According to ML-DFT-r2SCAN, V3Si on InAlP2(001) has an interface energy per unit area of 0.36 J/m². At the ML-DFT-r2SCAN level, FeB4/α-Ga2O3 (0001) shows an interface energy per unit area of 0.74 J/m². According to ML-DFT-r2SCAN, RhSn2/SiGe (100) has an interface energy per unit area of 0.74 J/m². At the ML-DFT-r2SCAN level, WB2 on c-BN(110) shows an interface energy per unit area of 4.21 J/m². According to ML-DFT-r2SCAN, VNi2Ga/3C-SiC (110) has an interface energy per unit area of 1.85 J/m². According to ML-DFT-r2SCAN, ErSi/InAlP2 (110) has an interface energy per unit area of -0.33 J/m². According to ML-DFT-r2SCAN, Ba/Cd2SeTe (001) has an interface energy per unit area of -4.20 J/m². According to ML-DFT-r2SCAN, ZrNi2Si2 on H-terminated diamond(001) has an interface energy per unit area of 2.18 J/m². At the ML-DFT-r2SCAN level, HfRu/ZnS (001) shows an interface energy per unit area of 0.70 J/m². At the ML-DFT-r2SCAN level, RuSb/Si (110) shows an interface energy per unit area of -0.20 J/m². At the ML-DFT-r2SCAN level, V2AlC on H-terminated diamond(001) shows an interface energy per unit area of 2.38 J/m². At the ML-DFT-r2SCAN level, Nb3Ga2/GaN (10-10) shows an interface energy per unit area of 1.78 J/m².